# Properties predicted by machine learning for materials that may not exist

Q: What does ML-r²SCAN+rVV10 shifted to the HSE06 gap give for Rb2TcFCl5 (space group Cc, No. 9)?
A: The refractive index at 589 nm (along c) is 1.82.

Task: estimate the ML-r²SCAN shifted to the HSE06 gap result for Na2F5 (space group P-1, No. 2).
Answer: refractive index at 589 nm (along c) 2.01

Task: estimate the ML-r²SCAN+rVV10 shifted to the HSE06 gap result for MgBeP4O12 (space group C2221, No. 20).
Answer: refractive index at 589 nm (along c) 1.56

Task: estimate the ML-r²SCAN+rVV10 shifted to the HSE06 gap result for Ag2HgSeCl2 (space group Cmc21, No. 36).
Answer: refractive index at 589 nm (along c) 2.39

Q: What does ML-r²SCAN shifted to the HSE06 gap give for RbZn2Cl5 (space group Immm, No. 71)?
A: The refractive index at 589 nm (along c) is 1.74.

Task: estimate the ML-r²SCAN+rVV10 shifted to the HSE06 gap result for K10NaLiAs4 (space group R3m).
Answer: refractive index at 589 nm (along c) 3.16

Task: estimate the ML-r²SCAN shifted to the HSE06 gap result for BaPdV2O8 (space group P-3, No. 147).
Answer: refractive index at 589 nm (along c) 2.39

Q: What does ML-r²SCAN shifted to the HSE06 gap give for K3NdSi2O7 (space group P63/mcm, No. 193)?
A: The refractive index at 589 nm (along c) is 1.62.

Task: estimate the ML-r²SCAN+rVV10 shifted to the HSE06 gap result for Rb6Ta2NbAu3C8Se4 (space group P-1).
Answer: refractive index at 589 nm (along c) 2.87

Q: What does ML-r²SCAN shifted to the HSE06 gap give for CsCrBiO6 (space group P312, No. 149)?
A: The refractive index at 589 nm (along c) is 2.06.

Q: What does ML-r²SCAN shifted to the HSE06 gap give for Na3POSe3 (space group Cmc21, No. 36)?
A: The refractive index at 589 nm (along c) is 2.10.

Q: What does ML-r²SCAN+U shifted to the HSE06 gap give for Cs2CrCl2F4 (space group I4/mmm, No. 139)?
A: The refractive index at 589 nm (along c) is 1.70.

Task: estimate the ML-r²SCAN+rVV10 shifted to the HSE06 gap result for Al7AgS8 (space group Pbca, No. 61).
Answer: refractive index at 589 nm (along c) 2.48

Task: estimate the ML-r²SCAN+U shifted to the HSE06 gap result for CsFeSe2O8 (space group P-3, No. 147).
Answer: refractive index at 589 nm (along c) 1.79

Q: What does ML-r²SCAN+rVV10 shifted to the HSE06 gap give for RbK2Ag3Sb2 (space group R-3m)?
A: The refractive index at 589 nm (along c) is 3.80.

Task: estimate the ML-r²SCAN+U shifted to the HSE06 gap result for Na2CaMn(PO4)2 (space group P-3m1, No. 164).
Answer: refractive index at 589 nm (along c) 1.66

Task: estimate the ML-r²SCAN shifted to the HSE06 gap result for YHoV2O8 (space group I-4m2, No. 119).
Answer: refractive index at 589 nm (along c) 2.20

Task: estimate the ML-r²SCAN+rVV10 shifted to the HSE06 gap result for Sr2B6SbCl13 (space group P42/mcm, No. 132).
Answer: refractive index at 589 nm (along c) 1.94

Task: estimate the ML-r²SCAN+rVV10 shifted to the HSE06 gap result for gallium monosulfide (space group R-3m, No. 166).
Answer: refractive index at 589 nm (along c) 2.63

Task: estimate the ML-r²SCAN shifted to the HSE06 gap result for Ba4Li4PuBi3O16 (space group I4mm, No. 107).
Answer: refractive index at 589 nm (along c) 2.21

Task: estimate the ML-r²SCAN+rVV10 shifted to the HSE06 gap result for CaMgSi2F12 (space group R-3, No. 148).
Answer: refractive index at 589 nm (along c) 1.38

Q: What does ML-r²SCAN+rVV10 shifted to the HSE06 gap give for Sr2MnTe3 (space group Pnma, No. 62)?
A: The refractive index at 589 nm (along c) is 2.80.

Task: estimate the ML-r²SCAN+rVV10 shifted to the HSE06 gap result for LiCaSBr (space group P3m1).
Answer: refractive index at 589 nm (along c) 1.93

Task: estimate the ML-r²SCAN shifted to the HSE06 gap result for Cu4WO5 (space group C2, No. 5).
Answer: refractive index at 589 nm (along c) 2.80